These calculated values have been blurred a little, so none is exact.

We consider the C-Mo pair (C_O–Mo_In) in bixbyite In2O3 (remark: a level of C_O–Mo_In may be missing), for which the approximate HSE binding energy (positive if they attract) (C_O(+2) + Mo_In(+1) + 2 e⁻ → C_O–Mo_In(+1)) is 2.0 eV.
According to approximate HSE, the binding energy (positive if they attract) (Fermi level at the host's own trapped hole's level) for the Si-W pair (Si_Hf–W_Hf) in baddeleyite-type HfO2 equals about 0.4 eV.
Within the approximate HSE approximation, the transition level above valence band (0/-1) for W on the Hf site (W_Hf) in baddeleyite-type HfO2 takes the value 5.26 eV.
At the approximate r²SCAN with HSE06 band edges level, the hole barrier for the largely disordered Au3Ba–amorphous ZrO2 interface, with 7 O/nm² at the interface (remark: a learned potential made the glass; doubtful) is about 2.35 eV.
In approximate HSE06 + SOC, the hole barrier from the first layer into the second associated with AlAsSb (56.25% Sb)/InAlP (81.25% In), strained to InP (001) is about 0.45 eV.
In this work, the electron barrier for the OsO2–GaN (0001) interface (remark: this method failed its lab check) at the approximate r²SCAN with HSE06 band edges level is 1.6 eV.
Note on interfacial Si occupying Al or Ga lattice sites in the Al0.25Ga0.75As/GaAs(001) heterostructure (1.56×10¹⁴ cm⁻²): partition energy (inside Al0.25Ga0.75As less inside GaAs) with approximate r²SCAN is 0.1 eV.
